Within ML-r²SCAN+rVV10, monoclinic Se3H12Li2N6O7S (#15) is found to have an electron effective mass of 2.1 mₑ.

Within an ML model of an optimally tuned hybrid with spin-orbit coupling, monoclinic Cu2BaSiSe2S2 (#5) is found to have a predicted band gap Eg of 2.7 eV.

orthorhombic ordered C2Se0.5S2.5 (#31) (carriers: electrons) was studied in ML-HSE06 without spin-orbit coupling, over all directions, where its electron effective mass equals 1.5 mₑ.

Within ML-r²SCAN+rVV10 with HSE06 band edges, Fm-3m Ir(100) on Cmc21 Y3GaO6(110) (remark: this method failed a lab check) is found to have an n-type barrier height of 2.6 eV.

Within ML-hybrid DFT (HSE06), trigonal ZnZrP2 (zinc zirconium phosphide) (#156) is found to have an ε∞ of 14.

Within ML-r²SCAN with HSE06's shift, As3Sb29Te68 glass (at.%) (remark: a learned potential made the glass; this method failed a lab check) is found to have a predicted Eg (Tauc) of 0.6 eV.

tetragonal ordered Cd0.2Mg0.8Te (#119) was studied in ML-r²SCAN+rVV10 (remark: without LO-TO splitting), where its ω_max(Γ) equals 288 cm^-1.

Within ML-hybrid DFT (HSE06), MgMo6Te6 (C2/m) is found to have a predicted band gap Eg of 0.0 eV.

Within ML-DFT (r2SCAN), orthorhombic Co2Bi2S5 (cobalt bismuth sulfide) (#60) (temperature: 300) is found to have a directionally averaged lattice thermal conductivity κl at room temperature for a monoisotopic composition (Peierls–Boltzmann equation, r2SCAN) of 1.7 W m⁻¹ K⁻¹.

Within ML-DFT (r2SCAN), trigonal Hf2Ag4B6MoPt (#156) is found to have an incompressibility of 177 GPa.

Within ML-r²SCAN+rVV10 with HSE06 band edges, a film of Ru(10-10) on ZnSnSb2(110) (remark: this method failed a lab check) is found to have an n-type barrier height of 0.2 eV.

Within ML-HSE06 + SOC, the ZnSe0.25Te0.75/In0.5625Al0.4375As interface, coherently strained to (110)-oriented InP (remark: this method failed a lab check) is found to have a conduction band offset of In0.5625Al0.4375As with respect to ZnSe0.25Te0.75 of -0.6 eV.

orthorhombic NH4PbBr3 (#62) was studied in ML-r²SCAN+rVV10, where its electron effective mass equals 0.5 mₑ.

Within ML-DFT (r2SCAN), the NbRh3/ZnTe(110) interface is found to have an interfacial energy γ of 1.0 J m⁻².

Within ML-r²SCAN+rVV10, the Pt(110)/1L-PbI2 junction is found to have an energy per unit area to separate the interface into unrelaxed slabs of 1.4 J m⁻².

Within an ML model of a dielectric-dependent hybrid + SOC, NaTa0.5Nb0.5O3/SrZrO3 on KNbO3(001) (remark: this method failed a lab check) is found to have a valence band offset of NaTa0.5Nb0.5O3 with respect to SrZrO3 of 0.5 eV.

Within ML-r²SCAN with HSE06's shift, (SnO2)0.843(Ga2O3)0.081(HfO2)0.076 glass (remark: a learned potential made the glass; this method failed a lab check) is found to have a predicted Eg (Tauc) of 2.5 eV.

A neutral O vacancy in Mg2Al10Ni3Se8O12 (R3m) (O-rich) was studied in ML-r²SCAN+U, where its E_f equals 5.7 eV.

Within ML-r²SCAN with HSE06 band edges, the Mg3La/InP(100) interface (remark: this method failed a lab check) is found to have an n-type barrier height of 0.0 eV.

Within ML-PBEsol+U, rhombohedral Pb2FeNbO6 (lead iron niobium oxide) (#146) is found to have a static dielectric constant of 85.

YRh2 on AlGaN2(10-10) was studied in ML-r²SCAN with HSE06 band edges (remark: this method failed a lab check), where its n-type barrier height equals 2.3 eV.

Hf3Rh5 on H-terminated diamond(001) was studied in ML-r²SCAN with HSE06 band edges (remark: this method failed a lab check), where its n-type barrier height equals 4.5 eV.

Within ML-hybrid DFT (HSE06), V_B in rhombohedral Rb3BO3 (#167) (remark: further charges may be stable) is found to have a (+/0) level relative to the valence band maximum of 1.2 eV.

orthorhombic La2Ge2IrRu (#62) was studied in ML-DFT (r2SCAN), where its predicted band gap Eg equals 0.0 eV.